Machine-learning estimates, not calculations

bixbyite In2O3, interstitial F neighboring substitutional Te on the O site (F(i)–Te(O))
functional: ML-hybrid DFT (HSE06)
remark: shallow levels aren't counted
trap level Et − Ev (+/−): 1.83 eV

Si2N2O [Cmc21], Hf migration by the interstitial mechanism, orthorhombic, charge +4
functional: ML-DFT (r2SCAN)
migration barrier: 1.49 eV

monoclinic ZrO2, migration of the Cr interstitial, +1 charge state
functional: estimated DFT (r2SCAN)
migration barrier: 2.71 eV

MgO, substitutional La on the Mg site neighboring substitutional F on the O site (La(Mg)–F(O))
functional: ML-hybrid DFT (HSE06)
Eb (EF = Ev + Eg/2, > 0 is attractive): -0.48 eV

corundum Al2O3, migration of the Ru interstitial, +4 charge state
functional: ML-estimated DFT (r2SCAN)
migration barrier: 4.59 eV

β-Si3N4, interstitial Na neighboring substitutional C on the N site (Na(i)–C(N))
functional: ML-estimated hybrid DFT (HSE06)
Eb (neutral pair from neutral constituents, > 0 is attractive): 4.13 eV

monoclinic HfO2 [P2_1/c], O self-interstitial neighboring substitutional Ag on the Hf site (O(i)–Ag(Hf))
functional: surrogate hybrid DFT (HSE06)
Eb ((Ag(Hf)–O(i)) (q = -3) from Ag(Hf) (q = -3) + O(i) (q = 0), > 0 is attractive): 0.62 eV

β-Ga2O3, interstitial vanadium neighboring substitutional Sc on the Ga site
functional: estimated hybrid DFT (HSE06)
Eb (EF = Ev + Eg/2, > 0 is attractive): 0.06 eV

rutile SnO2 [P4_2/mnm], substitutional Ga on the Sn site neighboring substitutional Ca on the Sn site (Ga(Sn)–Ca(Sn))
functional: estimated hybrid DFT (HSE06)
Eb ((Ca(Sn)–Ga(Sn)) (q = -2) from Ca(Sn) (q = -1) + Ga(Sn) (q = -1), > 0 is attractive): 0.2 eV

Ge, interstitial K neighboring substitutional S (K(i)–S(Ge))
functional: estimated hybrid DFT (HSE06)
Eb ((S(Ge)–K(i)) (q = +1) from S(Ge) (q = 0) + K(i) (q = +1), > 0 is attractive): 0.69 eV

AlAs, substitutional Sn on the Al site neighboring substitutional Be on the Al site (Sn(Al)–Be(Al))
functional: estimated hybrid DFT (HSE06)
Eb (neutral pair from neutral constituents, > 0 is attractive): 2.48 eV

GaN, substitutional S on the N site neighboring substitutional Na on the Ga site (S(N)–Na(Ga))
functional: surrogate hybrid DFT (HSE06)
remark: shallow levels aren't counted
trap depth Ec − Et (+/0): 2.82 eV

zinc-blende GaSb [F-43m], Be on Ga's site next to Ti on Ga's site
functional: ML-hybrid DFT (HSE06)
Eb (neutral pair from neutral constituents, > 0 is attractive): 0.97 eV

2H-WSe2 [P6_3/mmc], interstitial N neighboring substitutional Si on the W site (N(i)–Si(W))
functional: estimated hybrid DFT (HSE06)
remark: shallow levels aren't counted
trap level Et − Ev (0/−): 0.99 eV

HfZrO4 [Pc], Sb on Zr's site next to Sr on Zr's site, an ordered alloy
functional: surrogate hybrid DFT (HSE06)
remark: shallow levels aren't counted
trap level Et − Ev (2+/+): 0.5 eV

4H-SiC, substitutional Ti on the Si site neighboring substitutional Cl on the C site (Ti(Si)–Cl(C))
functional: ML-hybrid DFT (HSE06)
remark: shallow levels aren't counted
trap level Et − Ev (3+/2+): 1.33 eV